# Neural-network predictions

crystal & symmetry & case & method & remark & result \\
\hline
amorphous SiBZrO$_{x}$N$_{y}$ (Si:B:Zr = 69:26:5, O:N = 41:59) & - & - & ML-r²SCAN+rVV10 & a learned potential made the glass & Young's modulus 152 GPa \\
junction between LaScO$_{3}$ and YInO$_{3}$, coherently strained to (001)-oriented Ba$_{0.5}$Sr$_{0.5}$TiO$_{3}$ & - & - & an ML model of a dielectric-dependent hybrid+SOC & this method failed a lab check & hole barrier from the first layer into the second -0.12 eV \\
junction between Si$_{0.0625}$Ge$_{0.84375}$Sn$_{0.09375}$ and Si, coherently strained to (001)-oriented Si$_{0.75}$Ge$_{0.25}$ & - & - & ML-HSE06+SOC & this method failed a lab check & electron barrier from the first layer into the second -0.44 eV \\
Ti$_{0.8}$Sm$_{0.2}$O$_{1.9}$ on top of InAs & - & - & ML-r²SCAN with hybrid band edges & a learned potential made the glass; this method failed a lab check; 4f levels left out & electron barrier 2.17 eV \\
GaSe(0001) (P6$_{3}$/mmc)/SnO$_{2}$(110) interface & - & - & ML-r²SCAN+rVV10 with HSE06 band edges & - & valence offset (film less substrate) 3.09 eV \\
trigonal sulfur (S) & #154 & point defect $\mathrm{v_{S}}$, under the most favorable growth conditions for the defect & ML-r²SCAN with HSE06 band edges & further charges may be stable & formation energy with Fermi level in mid gap 0.83 eV \\
triclinic La$_{17}$Sn$_{6}$MoO$_{36}$ & #1 & molybdenum diffusing interstitially, ion charge: 2, path: the easiest & ML-HSE06 on a learned potential's paths & - & migration barrier 1.44 eV \\
TaO$_{2}$(110) on Zn(0001) & - & - & ML-r²SCAN+rVV10 & this method failed a lab check & work of separation 0.77 J/m² \\
bilayer CaZnF4 & - & - & ML-r²SCAN+rVV10 & this method failed a lab check & work of separation 0.381 J/m² \\
triclinic C$_{8}$H$_{34}$Al$_{2}$F$_{6}$O$_{16}$P$_{4}$ & #2 & - & ML-r²SCAN+rVV10 & - & shear modulus 10.4 GPa \\
junction between In$_{0.375}$Al$_{0.625}$As$_{0.25}$Sb$_{0.75}$ and AlAs$_{1-x}$Sb$_{x}$ (x = 0.8125), coherently strained to (001)-oriented InP & - & - & ML-HSE06+SOC & this method failed a lab check & hole barrier from the first layer into the second 0.25 eV \\
orthorhombic Ag$_{4}$BRhAu$_{5}$ & #71 & - & ML-r²SCAN & - & plasma frequency 4.99 eV \\
orthorhombic Ba$_{3}$In$_{2}$Sb$_{4}$ & #58 & - & ML-r²SCAN+rVV10 & - & electron effective mass 0.190 m_e \\
orthorhombic Pu$_{5}$Ir$_{3}$ & #74 & - & ML-r²SCAN & - & shear modulus 29.0 GPa \\
orthorhombic Y$_{3}$Pd$_{7}$Au$_{2}$ & #65 & - & ML-r²SCAN & - & plasma frequency 3.71 eV \\
orthorhombic ordered AlAs$_{0.25}$Sb$_{0.75}$ & #31 & - & ML-r²SCAN & - & bulk modulus 59 GPa \\
hexagonal Mg$_{3}$Al$_{5}$ & #194 & - & ML-r²SCAN & - & estimated band gap 0.00 eV \\
orthorhombic Pd$_{2}$FeGe$_{3}$ & #62 & - & ML-r²SCAN & - & shear modulus 54 GPa \\
trigonal KNbTeO$_{6}$ & #163 & point defect $\mathrm{v_{O}}$ (q = 0), O-rich conditions & ML-r²SCAN & - & formation energy 2.20 eV \\
rhombohedral Nb$_{4}$Tl$_{4}$IrPt$_{2}$O$_{19}$ & #148 & - & ML-r²SCAN+rVV10 & - & bulk modulus 151 GPa \\
hexagonal NiPt$_{2}$Bi$_{3}$ (0001) surface & #194 & - & ML-RPBE & - & adsorption energy of N by RPBE 1.71 eV \\
monoclinic Ag$_{2}$CoVO$_{5}$ (11$\bar{1}$) surface & #12 & from the bulk band edges & ML-HSE & - & ionization potential 6.72 eV \\
CaGa2Te4 & I-4 & - & ML-r²SCAN & - & mean lattice thermal conductivity with one isotope of each element at 300 K by the Boltzmann equation in r2SCAN 0.65 W/(m K) \\
triclinic barium zinc pyrophosphate (BaZnP$_{2}$O$_{7}$) & #2 & point defect $\mathrm{Fe_{Ba}}$, under the most favorable growth conditions for the defect & ML-r²SCAN with HSE06 band edges & further charges may be stable & formation energy with Fermi level in mid gap 1.51 eV \\
orthorhombic Si$_{8}$BC$_{6}$N & #31 & - & ML-r²SCANh & - & estimated band gap 1.54 eV \\
monoclinic Nd$_{3}$YSc$_{4}$O$_{12}$ & #4 & - & ML-r²SCAN & - & electronic permittivity 4.44 \\
rhombohedral HfZrMn$_{4}$O$_{12}$ & #146 & - & ML-r²SCAN, quasi-harmonic to first order & - & mean linear thermal expansion at 300 K by r2SCAN 4.9 10⁻⁶/K \\
AgGa2O3(OH) & Pmn21 & H migration by the vacancy mechanism, charge: 2, path: the easiest & ML-HSE06 on a learned potential's paths & - & migration barrier 1.05 eV \\
monoclinic Cd$_{2}$Ga$_{2}$IBr$_{8}$Cl (10$\bar{2}$) surface & #14 & - & ML-r²SCAN+rVV10 & - & ionization potential 7.01 eV \\
orthorhombic SrPdBi$_{3}$ & #31 & - & ML-r²SCAN & - & shear modulus 12.2 GPa \\
ZrO$_{2}$ covered by crystalline Hf$_{3}$TaC$_{4}$, with 4.5 interfacial O atoms per nm² & - & - & ML-r²SCAN & a learned potential made the glass; this method failed a lab check & effective work function 3.50 eV \\
Tl(HF)(H2PO4) & P21/c & - & ML-r²SCAN & - & electron effective mass 1.03 m_e \\